I-42d AgGaTe2(101) deposited on Pnma PbCl2(100)
functional: ML-r²SCAN+rVV10
remark: this method failed a lab check
interfacial work of separation: 0.33 J/m^2